Estimated by a model fitted to DFT

Formula & Space group & Case & Functional & Remark & Result \\
\hline
hexagonal La₂O₃ & P3̄m1, no. 164 & interstitial Mn atom complexed with an interstitial vanadium atom & estimated HSE06 hybrid DFT & - & Eb (> 0 is attractive) for Mnᵢ• + vanadiumᵢ• ⇌ (Mnᵢ-vanadiumᵢ)•• 0.77 eV \\
wurtzite GaN & P63mc & Se on N's site next to interstitial F & estimated HSE06 hybrid DFT & - & Eb (> 0 is attractive) for Fermi level at the valence band maximum -0.33 eV \\
HfZrO4 & Pc & Na on Hf's site next to a vacancy of O, an ordered alloy & ML-estimated HSE06 hybrid DFT & - & Eb (> 0 is attractive) for Na_Hf′ + Vac_O•• ⇌ (Na_Hf-Vac_O)• 1.46 eV \\
ZnO & P63mc & Sc migration by the interstitial mechanism, wurtzite, charge +3 & surrogate r2SCAN meta-GGA & - & migration barrier 1.24 eV \\
bixbyite In2O3 & Ia-3 & Ge on In's site next to interstitial Cr & ML-predicted HSE06 hybrid DFT & - & Eb (> 0 is attractive) for neutral defects 0.43 eV \\
rhombohedral LaAlO3 & R-3c & Ca on La's site next to Cu on La's site & ML-estimated HSE06 hybrid DFT & - & Eb (> 0 is attractive) for neutral defects 0.52 eV \\
tungstenite (WS₂) & P6₃/mmc, no. 194 & Nᵢ-Oᵢ & ML-HSE06 hybrid DFT & - & Eb (> 0 is attractive) for Nᵢ′ + Oᵢ× ⇌ (Nᵢ-Oᵢ)′ 0.95 eV \\
m-HfO₂ & - & La_Hf-Nᵢ & surrogate HSE06 hybrid DFT & shallow levels aren't counted & ε(2+/1+) − Ev 1.24 eV \\
β-Ga₂O₃ & C2/m, no. 12 & S_O-W_Ga & estimated HSE06 hybrid DFT & - & Eb (> 0 is attractive) for S_O× + W_Ga•• ⇌ (S_O-W_Ga)•• -0.17 eV \\
alpha-quartz SiO₂ & - & F_O-S_O & ML-estimated HSE06 hybrid DFT & - & Eb (> 0 is attractive) for Fermi level at the valence band maximum -0.52 eV \\
bixbyite Y₂O₃ & Ia3̄, no. 206 & diffusion of the Nb_Y-Vac_Y complex, singly negative & surrogate r2SCAN meta-GGA & - & migration barrier 3.3 eV \\
rutile GeO₂ & - & C_O-In_Ge & ML-estimated HSE06 hybrid DFT & shallow levels aren't counted & ε(1-/2-) − Ev 2.96 eV \\
cubic Sc2O3 & Ia-3 & Cu on Sc's site next to interstitial C & ML-HSE06 hybrid DFT & shallow levels aren't counted & ε(2+/0) − Ev 2.86 eV \\
fluorite CaF₂ & - & C_F-Ga_Ca & estimated HSE06 hybrid DFT & shallow levels aren't counted & ε(2+/1+) − Ev 4.29 eV \\
zincblende CdTe & F4̄3m, no. 216 & Se_Te-Fᵢ & ML-predicted HSE06 hybrid DFT & - & Eb (> 0 is attractive) for Se_Te× + Fᵢ• ⇌ (Se_Te-Fᵢ)• 0.15 eV \\
beta-Si₃N₄ & P6₃/m, no. 176 & Sn_Si-Vac_N & ML-HSE06 hybrid DFT & shallow levels aren't counted & ε(0/1-) − Ev 2.73 eV \\
zincblende ZnS & F4̄3m, no. 216 & Al_Zn-Lu_Zn & ML-HSE06 hybrid DFT & shallow levels aren't counted & ε(2+/0) − Ev 2.81 eV \\
zincblende ZnSe & F4̄3m, no. 216 & W diffusing interstitially, singly positive & ML-r2SCAN meta-GGA & - & migration barrier 0.67 eV \\
wurtzite AlN & P63mc & Fe on Al's site next to In on Al's site & surrogate HSE06 hybrid DFT & - & Eb (> 0 is attractive) for Fermi level at the valence band maximum 0.04 eV \\
ZnTe & F4̄3m, no. 216 & Mo_Zn-Oᵢ & ML-HSE06 hybrid DFT & - & Eb (> 0 is attractive) for Mo_Zn• + Oᵢ× ⇌ (Mo_Zn-Oᵢ)• 0.2 eV \\
zinc-blende GaAs & F-43m & interstitial Cr next to interstitial K & ML-predicted HSE06 hybrid DFT & - & Eb (> 0 is attractive) for neutral defects 0.26 eV \\
rocksalt TaC & Fm3̄m, no. 225 & diffusion of the Au_Ta-Vac_Ta complex & surrogate r2SCAN meta-GGA & - & migration barrier 4.37 eV \\
4H-SiC & P6₃mc, no. 186 & Be_C-F_C & ML-predicted HSE06 hybrid DFT & - & Eb (> 0 is attractive) for Be_C′ + F_C•• ⇌ (Be_C-F_C)• 3.04 eV \\
monoclinic ZrO₂ & P2₁/c, no. 14 & Ta-for-Zr substitution complexed with an interstitial vanadium atom & ML-predicted HSE06 hybrid DFT & - & Eb (> 0 is attractive) for Ta_Zr• + vanadiumᵢ••• ⇌ (Ta_Zr-vanadiumᵢ)•••• -0.37 eV \\